1. ErCoH6 (R3c): ML-HSE (remark: 4f levels left out) predicted smallest direct gap including spin–orbit coupling (SOC) 3.5 eV
2. triclinic CsTlInSbBr<sub>6</sub> (P-1, #2): ML-HSE predicted smallest direct gap including spin–orbit coupling (SOC) 2.2 eV
3. CsLiNiPo2 (I-4m2): ML-HSE predicted smallest direct gap including spin–orbit coupling (SOC) 1.1 eV
4. orthorhombic RbCu<sub>2</sub>I<sub>3</sub> (Pnma, #62): ML-r2SCAN+rVV10 predicted smallest direct gap including spin–orbit coupling (SOC) 2.4 eV